Compound	Symmetry	Theory	Vibrational Helmholtz free energy at 298 K [meV/atom]
Fe3GeO12Sc3Si	No. 1	ML-r²SCAN+U	51
Ta3Co3Sb4	I-43d	ML-r²SCAN	-22
CaNaO12ScSi4Zn	No. 5	ML-r²SCAN	65
yttrium gallium garnet (Y3Ga5O12)	-	ML-r²SCAN	44
NaSr3SbO6	R-3c	ML-r²SCAN	22
Na2Cr2O7 (sodium dichromate)	No. 15	ML-r²SCAN	37
AsSi2TeTi2	No. 99	ML-r²SCAN	3
Cd3Li2Sb3	No. 12	ML-r²SCAN+rVV10	-50
HgN2O6	No. 2	ML-r²SCAN	62
Al2Se6Sr4Te7	No. 8	ML-r²SCAN+rVV10	-53
AlInS3	No. 15	ML-r²SCAN+rVV10	1
Ag2S2SeSn	No. 36	ML-r²SCAN	-50
MnOS	No. 198	ML-r²SCAN	20
CuSi4NiAs6	Cc	ML-r²SCAN+rVV10	0
O13Te5Tl2	No. 2	ML-r²SCAN	19
FeGeTh	No. 189	ML-r²SCAN	-39
CO8Rb3Ti	No. 8	ML-r²SCAN	30
Gd3O3Sb	No. 12	ML-r²SCAN	-7
Bi2S4Sr	No. 82	ML-r²SCAN+rVV10	-39
Ca6GeS5Te5Tm2	No. 12	ML-r²SCAN+rVV10	-31
AlCdFe2O6	No. 148	ML-r²SCAN	42
Ba3O5Sn	No. 123	ML-r²SCAN+U	-5
C3H5CdNO2S	P212121	ML-r²SCAN	165
In3CoHg3P3S4	C2	ML-r²SCAN+rVV10	-29